Task: estimate the ML-HSE06 + spin-orbit coupling result for the interface of ZnO with InAlN (31.25% In), strained to GaN (0001) (remark: this method failed a lab check).
Answer: electron barrier from ZnO into In0.3125Al0.6875N 0.18 eV